# Approximate values from a learned model for real and hypothetical materials (not first-principles results)

When Ga2 Ge1 O5(101) in Pnnm, No. 58 is calculated with ML-r2SCAN meta-GGA, the ionization potential is 7.7 eV.
We ran ML-r2SCAN meta-GGA on Cd2 In1 Mg5 Se8 Tl1(001) in P2/m, No. 10 and found that its ionization potential is 4.0 eV.
When Ag2 B1 In1 S4(110) in Pmn2$_1$, No. 31 is calculated with ML-r2SCAN meta-GGA, the ionization potential is 5.8 eV.
When F7 Nb1 O1 S1(102) in Pnma, No. 62 is calculated with ML-r2SCAN+rVV10, the ionization potential is 9.4 eV.
When S2 Se12 Si7(110) in I-4, No. 82 is calculated with ML-r2SCAN meta-GGA, the ionization potential is 6.1 eV.
When the (11-22) surface of Sc2In3Al3S12 in P312 is calculated with ML-r2SCAN+rVV10, the ionization potential is 6.3 eV.
We ran ML-r2SCAN meta-GGA on Ag1 I3 Pb3 Se4 Si1(10-10) in P6$_3$, No. 173 and found that its ionization potential is 5.8 eV.
We ran ML-r2SCAN meta-GGA on Al2 Ge2 O8 Sr1(100) in Pnma, No. 62 and found that its ionization potential is 6.6 eV.
We ran ML-r2SCAN+rVV10 on As1 Cs2 Cu1(100) in Cmcm, No. 63 and found that its ionization potential is 1.3 eV.
When Al1 Ba1 O5 V1(10-10) in P3$_2$21, No. 154 is calculated with ML-r2SCAN meta-GGA, the ionization potential is 6.7 eV.
When Lu4 O8 Sn1(131) in Cmmm, No. 65 is calculated with ML-r2SCAN+U+rVV10, the ionization potential is 5.9 eV.
We ran ML-DFT (PBEsol) on O4 Sr2 Ti1(100) in Fmm2, No. 42 and found that its ionization potential is 3.9 eV.
We ran ML-r2SCAN meta-GGA on the (410) surface of RaV2O6 in Pnma and found that its ionization potential is 6.8 eV.
When Ba3 P3 Sc1(131) in P2$_1$/c, No. 14 is calculated with ML-r2SCAN+rVV10, the ionization potential is 3.0 eV.
When the (100) surface of BaBi2S4 in I-42d is calculated with ML-r2SCAN meta-GGA, the ionization potential is 5.1 eV.
We ran ML-r2SCAN+rVV10 on As2 In2 O1 Rb2(31-2) in C2/m, No. 12 and found that its ionization potential is 3.9 eV.
We ran ML-r2SCAN+rVV10 on Sn1 Te4 Tl2(001) in Pnma, No. 62 and found that its ionization potential is 4.9 eV.
We ran ML-r2SCAN+rVV10 on I3 S1 Ta1(010) in P2/c, No. 13 and found that its ionization potential is 5.9 eV.
We ran ML-r2SCAN meta-GGA on the (010) surface of TlCu2TaTe4 in Ama2 and found that its ionization potential is 4.7 eV.
We ran ML-r2SCAN meta-GGA on the (10-3) surface of C11H14N4O9 in P21 and found that its ionization potential is 6.2 eV.
We ran ML-r2SCAN meta-GGA on Cu1 K1 S4 Y2(101) in Cmcm, No. 63 and found that its ionization potential is 4.3 eV.
When the (100) surface of CsTmMo2S8 in P4/nnc is calculated with ML-r2SCAN meta-GGA (remark: 4f levels left out), the ionization potential is 5.9 eV.
We ran ML-r2SCAN meta-GGA on ordered MgTe$_{0.2}$Se$_{0.8}$(210) in I-4, No. 82 and found that its ionization potential is 6.3 eV.
When C$_5$H$_6$LiN$_3$O$_3$(110) in P4$_2$/mmc, No. 131 is calculated with ML-r2SCAN meta-GGA, the ionization potential is 5.9 eV.
When Cu1 Na1 Se1(001) in Pnma, No. 62 is calculated with ML-r2SCAN meta-GGA, the ionization potential is 3.7 eV.
When Be1 Mg1 O4 Ti1(010) in Pnma, No. 62 is calculated with ML-r2SCAN meta-GGA, the ionization potential is 6.5 eV.
We ran ML-r2SCAN+rVV10 on the (131) surface of Cs2Ca2NpS6 in C2/m and found that its ionization potential is 4.7 eV.
We ran ML-r2SCAN meta-GGA on the (10-10) surface of La2Ti4O11 in P321 and found that its ionization potential is 7.1 eV.
We ran ML-r2SCAN meta-GGA on O3 Sn1 Sr1(0001) in R-3, No. 148 and found that its ionization potential is 3.7 eV.
When Al1 Mg2 N1 O2(112) in I4/mmm, No. 139 is calculated with ML-r2SCAN meta-GGA, the ionization potential is 4.2 eV.
When Ac1 Np1 O6 Sc1(0001) in P-31c, No. 163 is calculated with ML-r2SCAN+U, the ionization potential is 4.4 eV.
We ran ML-r2SCAN meta-GGA on Ga2 Hf1 S6 Zn1(001) in C2/m, No. 12 and found that its ionization potential is 6.5 eV.